Machine-learning estimates, not calculations

## BeS(100) [F-43m] on an AlN(10-10) [P6_3mc] substrate
surrogate r²SCAN+rVV10 results
work per unit area to separate the interface into two free surfaces: 2.09 J/m^2

## MgGeP2(001) [I-42d] on a BiInO3(010) [Pna2_1] substrate
surrogate r²SCAN+rVV10 results
work per unit area to separate the interface into two free surfaces: 1.7 J/m^2

## W(110) [Im-3m] on a SrBr2(100) [P4/n] substrate
surrogate r²SCAN+rVV10 results
remark: this method failed a lab check: work of separation
work per unit area to separate the interface into two free surfaces: 0.84 J/m^2

## Ta2C(10-10) [P-3m1] on a LaYO3(110) [Pnma] substrate
surrogate r²SCAN+rVV10 results
remark: this method failed a lab check: work of separation
work per unit area to separate the interface into two free surfaces: 2.68 J/m^2

## ZrS(001) [P4/nmm] on a Ru2Si(010) [Pnma] substrate
surrogate r²SCAN+rVV10 results
work per unit area to separate the interface into two free surfaces: 1.96 J/m^2

## I4/mmm NbPd3(001) on F-43m GaAs(100)
surrogate r²SCAN+rVV10 results
remark: this method failed a lab check: work of separation
work per unit area to separate the interface into two free surfaces: 2.96 J/m^2

## V5Si3(110) [I4/mcm] on a RbHgF3(110) [Pm-3m] substrate
surrogate r²SCAN+rVV10 results
remark: this method failed a lab check: work of separation
work per unit area to separate the interface into two free surfaces: 3.23 J/m^2

## AlB2(0001) [P6/mmm] on a Pd7Se4(110) [P2_12_12] substrate
surrogate r²SCAN+rVV10 results
work per unit area to separate the interface into two free surfaces: 3.26 J/m^2